Estimates, from a fitted model

# ML-estimated fundamental band gap [eV]; ML-estimated formation enthalpy [eV/atom]; ML-estimated volume modulus [GPa]; ML-estimated thermal conductivity λ [W/(cm K)]
BaTaSi2S7: 2.47, -1.3, 31.3, 0.009
Ca3Pb2O7: 2.61, -2.2, 126, 0.026
Na1.14Mg1.647Al4.74Fe0.183Si1.23O12 (space group P63/m): 5.48, -3.2, 130, 0.036
BaAg2SiSe4: 1.79, -0.9, 42.3, 0.0047
Tl2CuGeO4: 2.18, -1.2, 51, 0.018
H8TeC6I2N4Se4: 2.12, 0.07, 10.4, 0.016
Zn0.48Ca0.52O: 4.38, -2.5, 115, 0.045
ClCuHgS0.8Se0.2: 1.80, -0.50, 44.8, 0.0053
Y3CuSiS7: 2.59, -1.8, 75, 0.012
Sr2CdS3: 3.12, -1.9, 54, 0.016
BaPrTlS3: 2.43, -1.9, 39.8, 0.008
SrTiGe3O9: 3.88, -2.5, 103, 0.020
Ba3Zr1.7Hf0.3S7: 1.33, -2.1, 65, 0.008
BaCa0.8Cd0.2SiO4: 5.55, -3.3, 93, 0.017
Se0.19CdS0.81: 2.22, -0.77, 59, 0.053
Pb0.96Pd0.04I2: 2.15, -0.58, 15.4, 0.0063